Values estimated by a neural network for possibly hypothetical materials:

Within ML-r2SCAN on a learned potential's paths, interstitial Tl diffusion in Tl₂Mg₃PdO₈ in #166 (ion charge: 2, path: the easiest) is found to have an activation energy for migration of 0.6 eV.

Within ML-DFT-r2SCAN, Y5SrPd4 in C2/m is found to have a plasma energy ħω_p of 2.8 eV.

Within ML-r2SCAN+rVV10, C₁₄H₁₈ClNO₃ in #2 is found to have a mh of 11 m_e.

orthorhombic BaI₂(001) grown on cubic GaAs(110), lattice match 2 was studied in ML-r2SCAN+rVV10 with HSE06 band edges, where its valence band offset (film relative to the substrate) equals -1.3 eV.

amorphous Se₀.₇₄Ge₀.₂Si₀.₀₆ was studied in ML-r2SCAN+D3 (remark: a learned potential made the glass), where its estimated band gap (tail states excluded) equals 1.8 eV.

An Al atom occupying a Mg lattice site in MgGeN₂ in #122 was studied in ML-r2SCAN with HSE06 band edges (remark: further charges may be stable), where its transition level ε(+1/0) measured from the VBM equals 3.9 eV.

amorphous Ge₀.₃₅Se₀.₃₁Te₀.₁₈Si₀.₁₆ was studied in an ML model of a learned potential, where its density ρ equals 4.3 g/cm³.

Na₃Ge₃TaSi₂O₁₄ in #150 was studied in ML-DFT-r2SCAN, where its estimated electronic band gap equals 4.5 eV.

orthorhombic CsCuO(100) grown on cubic AlP(100) was studied in ML-r2SCAN+rVV10 with HSE06 band edges, where its valence band offset (film relative to the substrate) equals 0.5 eV.

Fm-3m NiSi2(111) on I-42d CdSnP2(110) was studied in ML-r2SCAN+rVV10 (remark: this method failed a lab check), where its work per unit area to separate the interface into two free surfaces equals 1.3 J m-2.

Within ML-DFT-HSE06, Al on Ba's site in Al4BaSe7 in Pc (remark: further charges may be stable) is found to have a transition level ε(0/-1) measured from the VBM of 1.9 eV.

Within ML-DFT-r2SCAN, Sc dissolved in Cu at 850 K is found to have a segregation free energy at grain boundaries (ΔF_seg) of -0.8 eV.

Within ML-r2SCAN with hybrid band edges, 4H-SiC with a Nd₀.₇Si₀.₃N₁.₁ overlayer (remark: a learned potential made the glass; this method failed a lab check; 4f levels left out) is found to have a conduction band offset (insulator relative to the semiconductor) of -0.1 eV.

Within ML-DFT-r2SCAN, ScNb₂N₃ in #59 is found to have a formation energy from the elements of -1.6 eV/atom.

CdAl₂Te₄ in #25 was studied in ML-DFT-r2SCAN, where its static relative permittivity equals 10.

An O vacancy defect in Cu₂YGaO₄ in #164 was studied in ML-DFT-HSE06 (remark: further charges may be stable), where its transition level ε(+1/0) measured from the VBM equals 0.8 eV.

Within ML-r2SCAN+rVV10, tetragonal WSi₂(001) on an orthorhombic PtGeSe(010) substrate (remark: this method failed a lab check) is found to have a work per unit area to separate the interface into two free surfaces of 1.8 J m-2.

Within ML-HSE06 + spin-orbit coupling, the interface of AlP₀.₈₁₂₅As₀.₁₈₇₅ with Al₀.₀₆₂₅Ga₀.₉₃₇₅As₀.₉₃₇₅P₀.₀₆₂₅ on GaAs(001) (remark: this method failed a lab check) is found to have a valence band offset (first layer relative to the second layer) of -0.8 eV.

Si on V's site in Mg2V2O7 in P-1 was studied in ML-DFT-HSE06 (remark: further charges may be stable), where its transition level ε(0/-1) measured from the VBM equals 1.3 eV.

Within ML-DFT-r2SCAN, the S_Ca + Ca_S antisite pair in Ca₄N₂S in #62 (charge: 0) is found to have a formation energy of a pair of neighbouring anti-site defects of 6.6 eV.

Within ML-DFT-PBEsol, MnV₂ (210) in #227 is found to have a work function φ of 4.2 eV.

The (10-10) surface of Y2V3Fe in P63/mmc was studied in ML-DFT-r2SCAN, where its CO adsorption energy (r2SCAN) equals -3.2 eV.

amorphous tellurium yttrium oxynitride (Te₀.₈₆Y₀.₁₄O₁.₃₁N₀.₄₁₄) was studied in ML-DFT-r2SCAN (remark: a learned potential made the glass), where its formation energy equals -1.4 eV/atom.

amorphous Te₀.₅₉S₀.₃₅Si₀.₀₆ was studied in ML-DFT-r2SCAN (remark: a learned potential made the glass), where its static dielectric constant ε0 equals 25.

Li₂Mg(CO₃)₂ in #148 (temp. 300 K) was studied in ML-DFT-r2SCAN, where its isotopically pure κph equals 6 W m-1 K-1.

Cs₂BaPbCl₆ in #14 was studied in ML-r2SCAN+rVV10, where its formation energy from the elements equals -2.3 eV/atom.

Within ML-r2SCAN+U and HSE06, CaZrV₂O₇ in #5 is found to have an ion-clamped dielectric constant of 4.2.

A F atom occupying an O lattice site in BaAu₂O₄ in #88 was studied in ML-DFT-HSE06 (remark: further charges may be stable), where its transition level ε(+1/0) measured from the VBM equals 1.8 eV.

Cs₄FeGa₃S₈ in #1 was studied in ML-DD-r2SCANH with spin-orbit coupling, where its estimated electronic band gap equals 3.6 eV.

Within ML-r2SCAN with HSE06 band edges, Cl on O's site in Mg2P2O7 in C2/m (remark: further charges may be stable) is found to have a transition level ε(+1/0) measured from the VBM of 4.9 eV.

Within ML-HSE06 + spin-orbit coupling, CdS/In0.375Al0.3125Ga0.3125As0.875Sb0.125 on In0.9375Al0.0625As(001) (remark: this method failed a lab check) is found to have a conduction band offset (second layer relative to the first layer) of 0.1 eV.

Within ML-r2SCAN+rVV10 with HSE06 band edges, the tetragonal NbP(001)/cubic Li₃Sb(100) contact (remark: this method failed a lab check) is found to have an n-SBH of 0.3 eV.